Surrogate-model predictions

Calculations on the N_O-V_Si pair in Si2N2O (Cmc21) with ML-estimated HSE06 yield a neutral complex dissociation energy of 2.26 eV.
With estimated HSE06, we obtain for one W atom in place of a host Y atom and the O interstitial on neighbouring sites in bixbyite Y2O3 an association energy for W_Y(+3) + O_i(0) → W_Y–O_i(+3) of 0.25 eV.
With ML-predicted HSE06, we obtain for one Lu atom in place of a host Ga atom next to the Li-on-Ga substitution in wurtzite GaN a pair binding energy for a Fermi level at the conduction band's bottom of 0.16 eV.
Calculations on the S_O–V_O complex carrying total charge -2 in polar orthorhombic HfO2 with ML-estimated r2SCAN yield a rate-limiting migration barrier of 3.41 eV.
Calculations on an interstitial O atom directly beside La on the Zr sublattice in HfZrO4 (Pc) (an ordered alloy) with estimated HSE06 yield a binding energy (positive if they attract) (between neutral defects) of 0.8 eV.
With estimated HSE06, we obtain for Te on O's site next to interstitial Fe in hexagonal La2O3 (remark: shallow levels aren't counted) a depth of the +3/+2 level below the CBM of 3.71 eV.
Calculations on a nearest-neighbor pair of a C interstitial and Ti on the Al site in wurtzite AlN with surrogate HSE06 yield a fixed-charge binding energy for Ti_Al(+1) + C_i(+1) → Ti_Al–C_i(+2) of -0.14 eV.
Calculations on B on Si's site next to interstitial O in alpha-quartz SiO2 (P3221) with estimated HSE06 yield an equilibrium binding energy at the valence band's top of 1.84 eV.